The (100) face of Sc2ON (space group #141) was studied in ML-r2SCAN+rVV10, where its E_vac − E_F equals 1.68 eV.
CrBiOSe2 (space group #12) was studied in ML-HSE06+D3, where its static k value equals 35.2.
AlSeBr (space group #156) was studied in ML-r2SCAN+rVV10, where its electron band mass equals 0.40 m₀.
The (101) face of SnMgGe (space group #62) was studied in ML-DFT-r2SCAN, where its adsorption energy E_ads of H at the r2SCAN level equals -0.04 eV.
V4LaSr3O12 (space group #63) was studied in ML-r2SCAN+U (remark: without LO-TO splitting), where its highest phonon wavenumber at q = 0 (without LO–TO splitting) equals 785 1/cm.
Within ML-DFT-r2SCAN, a neutral Mn vacancy in LiMnAu5Se (space group C2/m) (Mn-rich) is found to have an energy of formation of 1.53 eV.
Within ML-HSE06 + SOC, the interface of Sn0.09375Si0.90625 with Ge0.65625Si0.34375 on a (001) Ge substrate (remark: this method failed a lab check) is found to have an electron barrier from the first layer into the second layer of 0.38 eV.
Within ML-r2SCAN+rVV10, melt-quenched amorphous (In2O3)0.266(SnO2)0.418(SiO2)0.316 (remark: a learned potential made the glass) is found to have a density ρ of 5.66 g/cm^3.
a Rh (111)/cubic perovskite-structured KMgF3 (110) stack was studied in ML-r2SCAN+rVV10 (remark: this method failed a lab check), where its ideal work of separation equals 0.61 J/m^2.
The (010) surface of Ga3La7O14 (space group Cm) was studied in ML-DFT-r2SCAN, where its surface formation energy equals 1.10 J/m^2.
Within ML-DFT-r2SCAN, CaYMg8Zr2In6 (space group R-3m) is found to have a formation energy per atom of -0.29 eV per atom.
Within ML-DFT-r2SCAN, the (11-22) surface of Ca3La3U4Cu4Ru4 (space group P-6m2) is found to have a surface formation energy of 1.02 J/m^2.
Within ML-DFT-r2SCAN, a TaAl3 contact to 4H-SiC (000-1) is found to have an interface energy of 1.73 J/m^2.
Within ML-r2SCAN+rVV10, the (11-24) face of HgCsAs (space group #194) is found to have a surface formation energy of 0.40 J/m^2.
GaO(OH) (space group Pnma) was studied in ML-QSGW, where its predicted energy band gap equals 8.13 eV.
Within ML-DFT-r2SCAN, the (101) face of Ga7ScBi24O48 (space group #8) is found to have a valence band maximum below the vacuum level of 5.38 eV.